According to ML-r2SCAN, Cu11Au7Si2 in Imma has a shear modulus of 34 GPa.

According to ML-r2SCAN, orthorhombic Sb6Nb3Te2S3 in Fmmm has a bulk modulus of 61 GPa.

At the ML-r²SCAN with HSE06 band edges level, the V/β-Ga2O3(001) interface (remark: this method failed a lab check) shows an electron barrier of 0.0 eV.

According to ML-r²SCAN, quasi-harmonic to first order, hexagonal V4Zr3HfN8 in P63 has a mean linear thermal expansion at 300 K by r2SCAN of 7 10⁻⁶/K.